Surrogate-model predictions

crystal, symmetry, case, functional, remark, result
antiferrodistortive SrTiO3, -, Re-on-Sr substitution in the first coordination shell of Zn at a site normally held by Sr, surrogate HSE06, shallow levels aren't counted, distance of the -1/-2 level below the conduction band 0.11 eV
Ge, Fd-3m, "W migration by the vacancy mechanism, diamond-cubic, on Ge's site, paired with a vacancy of Ge, charge +1", ML-predicted r2SCAN, -, energy barrier for diffusion (excluding formation) 1.55 eV
bulk 2H-WS2, -, complex of Li occupying one W site and Se on the S sublattice at nearest-neighbour separation, surrogate HSE06, -, binding energy for Li_W(-3) + Se_S(0) → Li_W–Se_S(-3) 0 eV
wurtzite ZnO, -, Mg on Zn's site next to interstitial C, ML-estimated HSE06, shallow levels aren't counted, transition level above valence band (+1/0) 1.8 eV
"Hf0.5Zr0.5O2 in hafnia's polar orthorhombic form, with Hf and Zr in alternate (001) planes", -, substitutional Li on the Hf site and the Mn-on-Hf substitution on neighbouring sites, ML-estimated HSE06, -, charge-conserving binding energy for Li_Hf(+1) + Mn_Hf(+1) → Li_Hf–Mn_Hf(+2) 0.55 eV
HfSiO4, I41/amd, zirconium substituting for hafnium beside barium on the hafnium site, estimated HSE06, -, complex binding energy for total charge -3 -0.57 eV
beta-Si3N4, -, Cd on the Si sublattice directly beside P substituting for N, estimated HSE06, -, E_B (neutral) 3 eV
zinc-blende ZnSe, -, Ti_Zn–V_Zn pair in the -3 charge state, surrogate r2SCAN, -, migration barrier 1.55 eV
C, Fd-3m, Bi on C's site next to Ti on C's site, ML-predicted HSE06, -, stabilization energy of the pair in Bi_C(+1) + Ti_C(0) → Bi_C–Ti_C(+1) 0.44 eV
quartz-type GeO2, -, complex of the La-on-Ge substitution and Mg on the Ge sublattice at nearest-neighbour separation, surrogate HSE06, shallow levels aren't counted, energy of the -1/-2 transition above the valence band top 3.95 eV
rhombohedral LaAlO3, -, interstitial Na beside Ca on the Al site, ML-predicted HSE06, -, charge-conserving binding energy for Ca_Al(0) + Na_i(+1) → Ca_Al–Na_i(+1) 0.23 eV
bixbyite In2O3, -, La_In-Re_In pair, surrogate HSE06, shallow levels aren't counted, ε(+3/+2) above the valence band maximum 1.9 eV
β-Ga2O3, -, W atom at an interstitial site carrying total charge +2, surrogate r2SCAN, -, migration barrier 1.38 eV
α-quartz SiO2, P3221, Be_i interstitial beside a V_O vacancy, ML-HSE06, -, pair binding energy (v_O(0) + Be_i(+1) → v_O–Be_i(+1)) 1.82 eV
monoclinic ZrO2, -, Na_Zr substitutional defect and interstitial F side by side, ML-HSE06, -, binding energy with pair and constituents neutral 1.48 eV
4H-SiC, -, "interstitial Cr beside an extra, interstitial C atom", surrogate HSE06, shallow levels aren't counted, location of ε(+2/+1) above the valence band edge 0.93 eV
α-GaN, -, Na_i defect and an interstitial Ga atom side by side, ML-estimated HSE06, -, binding energy (positive if they attract) (between neutral defects) 0.32 eV
Si2N2O, Cmc21, Si on O's site next to interstitial Ni, ML-predicted HSE06, -, "binding energy, neutral complex from neutral partners 1.85 eV"
cubic Sc2O3, Ia-3, nearest-neighbour pair of the Si-on-Sc substitution and the Ni-on-Sc substitution, ML-HSE06, -, fixed-charge binding energy for Ni_Sc(-2) + Si_Sc(+1) → Ni_Sc–Si_Sc(-1) 0.94 eV
alpha-Al2O3, R-3c, nearest-neighbour pair of W substituting for Al and a single Zr atom replacing Al, ML-estimated HSE06, -, binding energy (positive if they attract) (W_Al(+1) + Zr_Al(+1) → W_Al–Zr_Al(+2)) -0.11 eV
diamond cubic Si, Fd-3m, single S atom replacing Si with the Cr_i defect as its nearest neighbour, ML-HSE06, shallow levels aren't counted, distance of the +1/0 level below the conduction band 0.17 eV
monoclinic HfO2, -, Y at a Hf site beside substitutional Si on the O sublattice, ML-estimated HSE06, shallow levels aren't counted, transition level above valence band (-2/-3) 3.86 eV
ZrN, -, "Ca substituting N and migrating via a N vacancy, rock-salt", ML-estimated r2SCAN, -, rate-limiting migration barrier 3.83 eV
hexagonal La2O3, P-3m1, interstitial F atom with the Fe interstitial as its nearest neighbour, ML-predicted HSE06, -, energy released by the reaction F_i(-1) + Fe_i(+1) → F_i–Fe_i(0) 0.38 eV
zinc-blende ZnTe, -, Mg_int with charge 0, ML-predicted HSE06, -, migration energy 0.81 eV
bulk 2H-MoS2, -, Y substituting for Mo and a single Si atom replacing S on neighbouring sites, estimated HSE06, shallow levels aren't counted, energy of the +1/0 transition above the valence band top 0.14 eV
InGaZnO4, P2/m, "Hf substituting for Ga directly beside the Li-on-In substitution, an ordered alloy", ML-predicted HSE06, -, binding energy (positive if they attract) (Fermi level at the conduction band's bottom) 0.85 eV
orthorhombic NiSi, -, Mn_Si with a neighbouring V_Si, surrogate r2SCAN, -, migration energy 1.75 eV
wurtzite AlN, -, O atom at an interstitial site beside interstitial H, surrogate HSE06, -, defect-pair binding energy for H_i(+1) + O_i(-2) → H_i–O_i(-1) 2.41 eV
SiGe, -, "interstitially diffusing Co carrying total charge +2, ordered zinc-blende", ML-predicted HSE06, -, migration barrier 0.7 eV
tetragonal SnO, -, "extra, interstitial Cr atom beside a Be_i interstitial", ML-predicted HSE06, -, binding energy (positive if they attract) (between neutral defects) 0.55 eV
cubic BAs, F-43m, "extra, interstitial N atom beside Ca at a B site", ML-HSE06, -, binding energy with pair and constituents neutral 1.16 eV